Predictions of a model fitted to DFT for real and hypothetical materials (not first-principles results)

We ran an ML model of a dielectric-dependent hybrid with spin–orbit coupling on the Sr0.5Ba0.5TiO3/NaSbO3 heterojunction, pseudomorphic on NdScO3(001) (remark: this method failed a lab check) and found that its hole barrier from Ba0.5Sr0.5TiO3 into NaSbO3 is 0.8 eV.
When interstitial H in Bi2OS2 (space group P4/nmm) is calculated with ML-DD-RSH-CAM (remark: further charges may be stable), the E(+1/0) - E_VBM is 1.2 eV.
When GaMgO4Ti (space group P-3, #147) is calculated with ML-r²SCAN+U (remark: without LO-TO splitting), the highest-frequency Γ mode without LO–TO splitting is 718 cm^-1.
We ran ML-r²SCAN with HSE06 band edges on substitutional nitrogen on the oxygen site in LuO4Ta (space group I4_1/a, #88) (in the growth that favours it most) (remark: further charges may be stable) and found that its ΔHf (EF = E_VBM + Eg/2) is 1.4 eV.
When C3Fe4Ga2Ta12 (space group P4mm, #99) is calculated with ML-PBEsol, the electrical resistivity at 300 K is 88 μΩ cm.
When Cu2O6Rb2U (space group R-3m, #166) is calculated with ML-HSE06, the predicted E_gap is 3.1 eV.
We ran ML-r²SCAN+rVV10 with HSE06 band edges on a MoS2(0001) (P6_3/mmc)/NiBr2(0001) (R-3m) stack and found that its hole barrier from MoS2 into NiBr2 is 1.5 eV.
When the (101) surface of Th4AuAs3 (space group Cmcm) is calculated with ML-r²SCAN+rVV10, the work function is 3.2 eV.